Estimated by a model fitted to DFT

| Compound | System | Method | Remark | +2/+1 ionization level above the VBM [eV] |
|---|---|---|---|---|
| zinc-blende GaAs | Si on Ga's site next to interstitial Cr | surrogate HSE06 | shallow levels aren't counted | 0.55 |